| compound | symmetry | theory | lowest plasmon [eV] |
|---|---|---|---|
| Ca2YRu2 | P4/mbm | ML-DFT (r2SCAN) | 9.0 |
| SrY2 | P-3m1 | ML-DFT (r2SCAN) | 9.7 |
| Y2NiAu4P3 | P-4m2 | ML-DFT (r2SCAN) | 14.8 |
| Zr12Al3Ga14Ni6 | I4/m | ML-DFT (r2SCAN) | 16.2 |
| Ti4Bi4PdO8 | P42/mcm | ML-DFT (r2SCAN) | 6.1 |
| Ge2InNi2 | P4/mbm | ML-DFT (r2SCAN) | 15.9 |
| Co3SiNiGe3Pd4 | P31m | ML-DFT (r2SCAN) | 17.5 |
| TiMnPd6 | P4/mmm | ML-DFT (r2SCAN) | 8.1 |
| Bi2O2(BO3) | Cmc21 | ML-DFT (r2SCAN) | 6.7 |
| HfSc5Mo2N10 | I-4m2 | ML-DFT (r2SCAN) | 5.5 |
| NdHfAu | P4/nmm | ML-DFT (r2SCAN) | 12.5 |
| Mg5ZnTi2 | I4/mmm | ML-DFT (r2SCAN) | 12.8 |